Estimated by a model fitted to DFT

Formula & Space group & Case & Method & Association energy (neutral defects, energy released on pairing) [eV] \\
\hline
HfZrO4 & Pc & Ga on Hf's site next to interstitial F, an ordered alloy & estimated DFT-HSE06 & 1.23 \\